{"compound": "monoclinic SrCa₃Zn₂O₆", "space_group": "#12", "method": "ML-HSE06", "predicted E_gap [eV]": 4.35}
{"compound": "cubic CoBe₄Zn", "space_group": "#216", "method": "ML-HSE06", "predicted E_gap [eV]": 0.00}
{"compound": "trigonal Y₃MgAlNi₄P₆", "space_group": "#164", "method": "ML-HSE06", "predicted E_gap [eV]": 0.00}
{"compound": "CsHo2Zr2AlSiTe5", "space_group": "P-4m2", "method": "ML-HSE06+D3", "remark": "4f levels left out", "predicted E_gap [eV]": 0.00}